Al1 In1 K2 Se4 [No. 121], (101) face, from the bulk band edges by ML-r²SCAN → IP 5.2 eV
Gd2S3 [Fddd], (010) surface, from the bulk band edges by ML-HSE06 → IP 6.0 eV
elemental ruthenium (Ru) [No. 194], Cr in dilute solid solution by ML-r²SCAN → E_sol relative to the pure solute element 0.2 eV
Mg1 Sb2 Te4 [No. 166] by ML-vdW-DF3-opt2 → ΔE_f -0.3 eV atom⁻¹
CsAgO(110) [I4/m]/BaO2(001) [I4/mmm] heterointerface, lattice match 3 by ML-r²SCAN+rVV10 with HSE06 band edges → VBM of CsAgO relative to BaO2 0.8 eV
Ru4 Si12 Y3 [No. 64], ruthenium–silicon anti-site defect pair, charge: 0 by ML-r²SCAN → formation energy of a pair of neighbouring anti-site defects 2.5 eV
Bi2O3 [Pccn], N on O's site by ML-HSE06 (remark: further charges may be stable) → acceptor ionization energy (0/−1) 1.1 eV
Fm-3m Ni(111) on Fd-3m ZnCr2O4(100) by ML-r²SCAN+rVV10 (remark: this method failed a lab check) → interface separation energy 2.1 J m⁻²
monolayer Sb2Te3 on VN(100) by ML-r²SCAN+rVV10 → unrelaxed work of separation W_sep 0.5 J m⁻²
Al2 Co1 S4 [No. 82] by ML-r²SCAN and PBEsol+U → static relative permittivity 8
SmVO4 [I41/amd] by ML-r²SCAN → incompressibility 136 GPa
magnesium telluride (MgTe) [No. 194], point defect Bi_Mg by an ML model of the study of a defect (r²SCAN+rVV10, against HSE06's band edges) (remark: further charges may be stable) → defect formation energy for a midgap Fermi level, minimized over the allowed atomic chemical potentials 0.4 eV
Hg2 Sb10 Si5 Zn3 [No. 122] by ML-r²SCAN+rVV10 → Tr(κ_L)/3 of the isotopically pure material at 300 K (BTE, r2SCAN functional) 2.5 W/mK
RaSr2O3 [P-3m1], (10-12) surface by ML-r²SCAN → IP 3.4 eV
B2 Ge3 Hf5 Zr5 [No. 129], (001) face by ML-PBEsol → work function Φ 3.5 eV
Ga1 Ge1 Nb1 [No. 153] by ML-r²SCAN → unscreened plasma frequency 3.4 eV